Estimates, from a fitted model

ML-estimated cell parameter a [Angstrom]
LaCo4P9Sn3 (space group Im-3), 8.11
hafnium iridium nitride Hf4Ir2N (space group Fd-3m), 11.63
GdAl3Pd (space group I4mm), 4.283
CuErCdAs2 (space group P-3m1), 4.204
NiZn2C2S6F2 (space group R-3m), 8.07
cesium silver erbium chloride Cs2AgErCl6 (space group Fm-3m), 11.17
La3SiZn5 (space group P63/mcm), 7.37
Pb0.9Si0.1 (space group P63/mmc), 7.71
Er3.1RhMg1.9 (space group F-43m), 12.27
intermetallic CrCo0.98Ir0.02Au2 (space group P4/mmm), 3.600
Cu2PtCl6O6 (space group P-3), 7.09
CeV2BiSe8 (space group I41/amd), 7.79
H8PbN2F6 (space group P-3m1), 6.305
intermetallic SrBiPt (space group P6_3/mmc), 5.012
PbMg0.2Sb0.1Nb0.3Ti0.4O3 (space group P4mm), 4.025
K5Si6AgSe27 (space group P31c), 10.56